Within ML-DFT-r2SCAN, monoclinic La₄Co₂Si₅ (001) (space group C2/m) is found to have an electron work function of 2.63 eV.
Within ML-DFT-r2SCAN, orthorhombic Y₅Rh₂Ir (010) (space group Pbam) is found to have an electron work function of 2.96 eV.
trigonal ordered Na₀.₂₅Li₀.₇₅AuC (0001) (space group P3̄m1) was studied in ML-r²SCAN+rVV10, where its electron work function equals 3.20 eV.
tetragonal SmTe₂P₂ (001) (space group P4/nmm) was studied in ML-DFT-r2SCAN, where its electron work function equals 4.73 eV.
tetragonal Y₂ScMn (110) (space group P4₂/m) was studied in ML-DFT-r2SCAN, where its electron work function equals 3.06 eV.
monoclinic Y₂Rh₂PdAuHg₂ (001) (space group C2) was studied in ML-r²SCAN+rVV10, where its electron work function equals 4.33 eV.
tetragonal TaMoN (100) (space group P4/nmm) was studied in ML-DFT-r2SCAN, where its electron work function equals 3.72 eV.
rhombohedral GdNi₃ (0001) (space group R3̄m) was studied in ML-DFT-r2SCAN, where its electron work function equals 2.98 eV.